# Neural-network predictions for known or invented materials (not simulated directly)

monoclinic C2P5IN6PbS (P21/c) by ML-r2SCAN+rVV10 → elastic stiffness constant C44 24 GPa
orthorhombic Pt3Ni3Cr4Ti2 (Pnma) by ML-r²SCAN → elastic stiffness constant C44 112 GPa
orthorhombic GdHoP2Pt2 (Pmm2) by ML-r²SCAN → elastic stiffness constant C44 49 GPa
Sr15Ga6Bi3O29 (I4mm) by ML-r²SCAN → elastic stiffness constant C44 55 GPa
tetragonal PtHf4Si5 (P4/m) by ML-r²SCAN → elastic stiffness constant C44 110 GPa
triclinic CoAg2SrF8 (P1) by ML-r2SCAN+U → elastic stiffness constant C44 19 GPa
monoclinic Zn4SrBa3F16 (Cm) by ML-r²SCAN → elastic stiffness constant C44 27 GPa
monoclinic Ce6GeSe3S2 (C2/m) by ML-r2SCAN+rVV10 → elastic stiffness constant C44 61 GPa
monoclinic Nb2Sr3As4 (P21/c) by ML-r²SCAN → elastic stiffness constant C44 37 GPa
cubic Al2Pt (Fd-3m) by ML-r²SCAN → elastic stiffness constant C44 54 GPa
InMgPt(PO4)3 (R3c) by ML-r²SCAN → elastic stiffness constant C44 63 GPa
monoclinic Pt3Ni2Y (Pm) by ML-r²SCAN → elastic stiffness constant C44 76 GPa
hexagonal In2GeTe4 (P63/mmc) by ML-r2SCAN+rVV10 → elastic stiffness constant C44 11 GPa
ZnPt7 (Fm-3m) by ML-r²SCAN → elastic stiffness constant C44 84 GPa
InTiNbF6 (C2/c) by ML-r2SCAN+U → elastic stiffness constant C44 8 GPa
orthorhombic VSeMo3 (Cmcm) by ML-r²SCAN → elastic stiffness constant C44 62 GPa
InSn4As5 (R3m) by ML-r2SCAN+rVV10 → elastic stiffness constant C44 9 GPa
cubic CuMnTaSi (F-43m) by ML-r²SCAN → elastic stiffness constant C44 118 GPa
tetragonal FeLa2Sr6Ba3O12 (P-4m2) by ML-r²SCAN → elastic stiffness constant C44 43 GPa
orthorhombic La2BaTe4 (Pnma) by ML-r2SCAN+rVV10 → elastic stiffness constant C44 21 GPa
trigonal Au5SnAg2ZnSr5 (P-3) by ML-r²SCAN → elastic stiffness constant C44 20 GPa
trigonal Fe5Ga3Sc2Ge5 (P-3m1) by ML-r²SCAN → elastic stiffness constant C44 50 GPa
tetragonal Ag3AlY4 (P4/mmm) by ML-r²SCAN → elastic stiffness constant C44 40 GPa
orthorhombic Sr7GeB6O18 (Fdd2) by ML-r²SCAN → elastic stiffness constant C44 38 GPa